{"compound": "Ag₂AlCa₂O₂₂P₇", "space_group": "P2₁", "method": "ML-DFT-r2SCAN", "CBM effective mass [m₀]": 0.6}